Properties predicted by machine learning for real and hypothetical materials.

Q: What does ML-r2SCAN, quasi-harmonic to first order give for hexagonal hafnium lead oxide (Hf2PbO) in #194?
A: The r²SCAN orientation-averaged coefficient of linear thermal expansion at 300 K is 11 ppm/°C.

Q: What does ML-r²SCAN give for RbLi2(IO3)3 in P21/c?
A: The estimated VBM–CBM gap is 4.2 eV.

Q: What does ML-r²SCAN give for triclinic ZnCo3B4W9O3 in #2?
A: The estimated VBM–CBM gap is 0.0 eV.

Q: What does ML-r2SCAN+rVV10 with HSE06 band edges give for Nb3Ge(110) on Gd2O3(110) (remark: this method failed a lab check; 4f levels left out)?
A: The electron Schottky barrier is 1.2 eV.

Q: What does ML-r2SCAN, quasi-harmonic to first order give for monoclinic SrLaMgSbO6 in #4?
A: The r²SCAN orientation-averaged coefficient of linear thermal expansion at 300 K is 9 ppm/°C.

Q: What does ML-r2SCAN+rVV10 give for La(001) bonded to NbB(010) (remark: this method failed a lab check)?
A: The work of separation W_sep is 2.8 J m⁻².

Task: estimate the ML-r²SCAN result for rhombohedral Sc4MgSiZn2 in #166.
Answer: ΔEf -0.4 eV/atom

Q: What does ML-r2SCAN+rVV10 give for CuPd(110) bonded to YAlO3(010) (remark: this method failed a lab check)?
A: The work of separation W_sep is 1.9 J m⁻².